# Machine-learning estimates for materials that may not exist (not calculations)

ML-DFT-r2SCAN gives Ba4LiGe2ON5 (space group P-1, No. 2) a ΔEf of -0.99 eV per atom. ML-r²SCAN+rVV10 predicts that amorphous lead tellurium barium bismuth oxide (Pb0.48Te0.25Ba0.18Bi0.09O1.295) (remark: a learned potential made the glass) has a material density of 6.99 g/cm³. an ML model of a dielectric-dependent hybrid + SOC gives β-AlInxGa1−xO3 (x = 0.5)/β-Al1.25In0.5Ga0.25O3, pseudomorphic on β-Al0.25Ga1.75O3(−201) (remark: this method failed a lab check) a conduction band lineup (β-Al1.25In0.5Ga0.25O3 measured from β-AlIn0.5Ga0.5O3) of 0.34 eV. ML-r²SCAN+rVV10 with HSE06 band edges predicts that 1L-phosphorene supported on RhTe2 (remark: this method failed a lab check) has a barrier height ΦBn of 1.08 eV. ML-r²SCAN+rVV10 with HSE06 band edges gives Ir(111) deposited on Hf-terminated SrHfO3(101) a barrier height ΦBn of 3.20 eV. ML-r²SCAN+rVV10 with HSE06 band edges gives Fe(110) deposited on BaWO4(101) a barrier height ΦBn of 1.80 eV. ML-r²SCAN+rVV10 gives RbP4N7 (space group Pnma, No. 62) an electron effective mass m* of 0.91 m_e. ML-DFT-r2SCAN gives intermetallic Pd2AuZn5 (space group R-3, No. 148) a plasma frequency ωp of 6.63 eV. ML-DFT-r2SCAN predicts that intermetallic BaHf2Cu9 (space group R-3m, No. 166) has a ΔEf of -0.03 eV per atom. ML-DFT-r2SCAN predicts that CuC2N8·H2O (111) (space group C2/c, No. 15) has a valence band maximum below the vacuum level of 6.72 eV. ML-DFT-r2SCAN gives the neutral V_N defect in Hf2CN (space group I4_1/amd, No. 141) (N-rich) a ΔEf of 3.74 eV. ML-r²SCAN with HSE06 band edges predicts that the N_O defect in magnesium gallium vanadium oxide Mg2GaVO6 (space group R3, No. 146) (at the chemical potential limit most favorable to the defect) (remark: further charges may be stable) has a defect formation energy at mid-gap of 3.33 eV. ML-RPBE gives the (310) surface of Mn4Ni3As4 (space group P-43m) a RPBE adsorption energy of N of 0.25 eV. ML-DFT-HSE06 gives AcBr2F (space group R3m, No. 160) a predicted band gap of 5.47 eV. ML-r²SCAN with hybrid band edges predicts that a-Ti0.9Nd0.1O1.95 deposited on 4H-SiC (remark: a learned potential made the glass; this method failed a lab check; 4f levels left out) has a conduction band discontinuity (Ti0.9Nd0.1O1.95 relative to 4H-SiC) of -0.41 eV. ML-r²SCAN+rVV10 gives BaSiAs2 (space group I-42d, No. 122) a bulk modulus of 52 GPa. ML-r²SCAN+D4 gives the neutral V_Se defect in Ta3Te2Se4 (space group P-6m2, No. 187) (Se-rich) a ΔEf of 3.00 eV. ML-r²SCAN+rVV10 predicts that GeSe(100) (Pnma) with a BaF2(110) (Fm-3m) overlayer (remark: this method failed a lab check) has a work of separation of 0.30 J m⁻². ML-HSE06 on a learned potential's paths predicts that sulfur vacancy (V_S) diffusion in InCdPS (space group Pmm2, No. 25) (ion charge: -2, path: the easiest) has a diffusion barrier of 1.43 eV. ML-DFT-r2SCAN predicts that intermetallic Y2FeAg4 (110) (space group P4/nmm, No. 129) has a work function Φ of 3.73 eV. ML-DFT-r2SCAN gives a (001)-oriented surface of thallium vanadium sulfide Tl4V2S11 (space group C2, No. 5) a γ_surf of 0.11 J m⁻². ML-r²SCAN+rVV10 predicts that Sc(0001) deposited on TaB(111) (remark: this method failed a lab check) has a work of separation of 3.97 J m⁻². ML-r²SCAN+rVV10 with HSE06 band edges gives ZnAl2Se4(001) (I-4) on GeSb2Te4(0001) (R-3m) a valence band lineup (ZnAl2Se4 measured from GeSb2Te4) of -0.80 eV. ML-DFT-r2SCAN predicts that the (11-20) surface of Li7GaNb2O10 (space group R3) has a γ_surf of 0.94 J m⁻².